Surrogate-model predictions

HfO2 (space group Pca21), In on Hf's site next to interstitial Be; ML-HSE06; pair binding energy for (In_Hf-Be_i)′′′ formed from In_Hf′ + Be_i′′ (positive = bound): 0.07 eV
3C-CSi (space group F-43m, cubic), substitutional magnesium on the carbon site complexed with substitutional sulfur on the carbon site; ML-estimated HSE06; pair binding energy for neutral defects (positive = bound): 3.23 eV